According to ML-r2SCAN, W$_{0.89}$B$_{0.11}$O$_{0.63}$N$_{1.47}$ glass (remark: a learned potential made the glass) has an ε(0) of 19. At the ML-r2SCAN level, amorphous Nb64Ni36 oxynitride with 51% N (remark: a learned potential made the glass) shows an ε(0) of 28. According to ML-r2SCAN, Si$_{10}$Sb$_{16}$Te$_{74}$ glass (at.%) (remark: a learned potential made the glass) has an ε(0) of 30. According to ML-r2SCAN, (SnO$_{2}$)$_{0.696}$(MgO)$_{0.217}$(In$_{2}$O$_{3}$)$_{0.087}$ glass (remark: a learned potential made the glass) has an ε(0) of 14. According to ML-r2SCAN, amorphous Sr41Ni36Ti23 oxide (remark: a learned potential made the glass) has an ε(0) of 14. At the ML-r2SCAN level, Ge$_{0.56}$Mg$_{0.29}$Ca$_{0.15}$O$_{1.077}$N$_{0.322}$ glass (remark: a learned potential made the glass) shows an ε(0) of 11. According to ML-r2SCAN, amorphous Ge45Ti29Ga16Si10 oxide (remark: a learned potential made the glass) has an ε(0) of 9. At the ML-r2SCAN level, (SiO$_{2}$)$_{0.812}$(BaO)$_{0.146}$(K$_{2}$O)$_{0.042}$ glass (remark: a learned potential made the glass) shows an ε(0) of 6.0. According to ML-r2SCAN, Zr$_{53}$N$_{47}$ glass (at.%, 2.700 g/cm3) (remark: a learned potential made the glass) has an ε(0) of 18. At the ML-r2SCAN level, (HfO$_{2}$)$_{0.765}$(Ga$_{2}$O$_{3}$)$_{0.235}$ glass (remark: a learned potential made the glass) shows an ε(0) of 16. At the ML-r2SCAN level, amorphous Sn19Y15Se66 (remark: a learned potential made the glass) shows an ε(0) of 19. At the ML-r2SCAN level, amorphous Sb13La9S78 (remark: a learned potential made the glass) shows an ε(0) of 12. According to ML-r2SCAN, amorphous Ti47Zr31Nb22 oxide (remark: a learned potential made the glass) has an ε(0) of 27. According to ML-r2SCAN, Y$_{0.63}$Hf$_{0.31}$Zr$_{0.06}$O$_{0.489}$N$_{0.797}$ glass (remark: a learned potential made the glass) has an ε(0) of 22. According to ML-r2SCAN, Ge$_{16}$Te$_{19}$S$_{65}$ glass (at.%) (remark: a learned potential made the glass) has an ε(0) of 9. At the ML-r2SCAN level, (MgO)$_{0.63}$(ZrO$_{2}$)$_{0.21}$(SiO$_{2}$)$_{0.12}$(HfO$_{2}$)$_{0.04}$ glass (remark: a learned potential made the glass) shows an ε(0) of 13. According to ML-r2SCAN, As$_{9}$Sb$_{43}$Se$_{48}$ glass (at.%) (remark: a learned potential made the glass) has an ε(0) of 28. According to ML-r2SCAN, amorphous P51Zr25Hf24 oxide (remark: a learned potential made the glass) has an ε(0) of 9. At the ML-r2SCAN level, Zr$_{0.55}$Si$_{0.45}$O$_{0.444}$N$_{1.037}$ glass (remark: a learned potential made the glass) shows an ε(0) of 20. At the ML-r2SCAN level, Sn$_{13}$Si$_{35}$Te$_{25}$S$_{27}$ glass (at.%) (remark: a learned potential made the glass) shows an ε(0) of 13. According to ML-r2SCAN, Ge$_{43}$Se$_{26}$S$_{31}$ glass (at.%) (remark: a learned potential made the glass) has an ε(0) of 14. At the ML-r2SCAN level, Ge$_{32}$As$_{15}$Se$_{53}$ glass (at.%) (remark: a learned potential made the glass) shows an ε(0) of 12. According to ML-r2SCAN, (HfO$_{2}$)$_{0.88}$(BaO)$_{0.12}$ glass (remark: a learned potential made the glass) has an ε(0) of 18. According to ML-r2SCAN, (Y$_{2}$O$_{3}$)$_{0.84}$(P$_{2}$O$_{5}$)$_{0.1}$(Al$_{2}$O$_{3}$)$_{0.06}$ glass (remark: a learned potential made the glass) has an ε(0) of 16. According to ML-r2SCAN, amorphous Al64Ga33Sn3 oxide (remark: a learned potential made the glass) has an ε(0) of 10. At the ML-r2SCAN level, amorphous Ta41Ga34Zr25 oxide (remark: a learned potential made the glass) shows an ε(0) of 17. According to ML-r2SCAN, amorphous Sn64Si36 oxide (remark: a learned potential made the glass) has an ε(0) of 10. At the ML-r2SCAN level, amorphous Si49Hf37Ba14 oxide (remark: a learned potential made the glass) shows an ε(0) of 9. According to ML-r2SCAN, Ru$_{16}$Si$_{62}$H$_{22}$ glass (at.%, 2.053 g/cm3) (remark: a learned potential made the glass) has an ε(0) of 15. At the ML-r2SCAN level, Al$_{0.9}$W$_{0.1}$O$_{0.479}$N$_{0.781}$ glass (remark: a learned potential made the glass) shows an ε(0) of 11. At the ML-r2SCAN level, amorphous Si37Al36B27 oxynitride with 48% N (remark: a learned potential made the glass) shows an ε(0) of 7.1. According to ML-r2SCAN, amorphous Si52Zn44Zr4 oxynitride with 79% N (remark: a learned potential made the glass) has an ε(0) of 11.